# Surrogate-model predictions for known or invented materials

orthorhombic PbZrO3(001)/rhombohedral KHoS2(10-14) interface
functional: ML-r²SCAN+rVV10 with HSE06 band edges
remark: 4f levels left out
VBO (film relative to the substrate): -1.15 eV

CaPdF5 in P-1
functional: ML-r²SCAN+U
mh*: 2.57 m_0